# Values estimated by a neural network for materials that may not exist

Compound	Method	Estimated band gap of the second layer [eV]
interface of Si0.78125Ge0.125Sn0.09375 with Al0.0625Ga0.9375As0.0625Sb0.9375, coherently strained to (001)-oriented Si0.875Ge0.125	ML-HSE06+SOC	0.378
interface of In0.25Al0.1875Ga0.5625As with Al0.4375In0.5625P, coherently strained to (001)-oriented InAs	ML-HSE06+SOC	1.35
interface of GaSb0.125As0.875 with Si, coherently strained to (110)-oriented AlAs0.5P0.5	ML-HSE06+SOC	1.08
Ge/AlAs0.375P0.625 on Si0.25Ge0.75(001)	ML-HSE06+SOC	1.83
Si0.90625Ge0.09375/Si on Si0.3125Ge0.6875(001)	ML-HSE06+SOC	0.65
interface of MgSe0.5S0.5 with AlP0.4375As0.5625, coherently strained to (001)-oriented InP	ML-HSE06+SOC	1.62
interface of Ga0.625Al0.375N with Ga0.9375Al0.0625P, coherently strained to (0001)-oriented In0.0625Al0.9375N	ML-HSE06+SOC	2.40
CdS0.375Se0.5625Te0.0625/In0.75Al0.25As0.125Sb0.875 on Zn0.125Cd0.875Te(001)	ML-HSE06+SOC	0.413
interface of In0.3125Ga0.6875As0.1875Sb0.8125 with Cd0.5Mg0.5S0.3125Se0.3125Te0.375, coherently strained to (001)-oriented InAs	ML-HSE06+SOC	1.97
interface of AlSb0.1875As0.8125 with Mg0.5625Cd0.4375S, coherently strained to (001)-oriented GaP	ML-HSE06+SOC	3.06
interface of Ga0.5In0.5P with Al0.9375In0.0625As, coherently strained to (001)-oriented GaP	ML-HSE06+SOC	1.52
Zn0.375Cd0.625S/AlAs0.8125P0.1875 on Ge(110)	ML-HSE06+SOC	1.99
interface of GaSb with In0.3125Al0.6875As0.875Sb0.125, coherently strained to (001)-oriented InP	ML-HSE06+SOC	1.54
interface of InSb0.125As0.875 with Ga0.5In0.5P, coherently strained to (001)-oriented ZnTe	ML-HSE06+SOC	0.81
interface of MgS with Al0.125Ga0.875As0.9375P0.0625, coherently strained to (001)-oriented GaAs	ML-HSE06+SOC	1.51
interface of AlP0.3125As0.6875 with InP, coherently strained to (001)-oriented GaP	ML-HSE06+SOC	1.23
interface of Ga0.875Al0.125As with Ge, coherently strained to (001)-oriented Si0.8125Ge0.1875	ML-HSE06+SOC	0.577
interface of ZnTe with Si0.75Ge0.125Sn0.125, coherently strained to (110)-oriented InP	ML-HSE06+SOC	0.377
interface of In0.625Ga0.375As0.3125Sb0.6875 with Ga0.25Al0.75Sb, coherently strained to (001)-oriented InAs0.5P0.5	ML-HSE06+SOC	1.17
interface of GaSb0.0625P0.9375 with Al0.8125Ga0.1875As0.3125P0.6875, coherently strained to (001)-oriented GaP	ML-HSE06+SOC	1.93
InP0.875Sb0.125/In0.5Al0.25Ga0.25As on In0.25Ga0.75As(001)	ML-HSE06+SOC	1.08
interface of Ga0.3125In0.6875As with In0.625Al0.125Ga0.25As0.0625P0.9375, coherently strained to (110)-oriented In0.25Ga0.75As	ML-HSE06+SOC	1.73
GaSb/ZnS on GaSb(001)	ML-HSE06+SOC	0.87
interface of Ge with ZnTe0.25Se0.75, coherently strained to (110)-oriented InP	ML-HSE06+SOC	1.74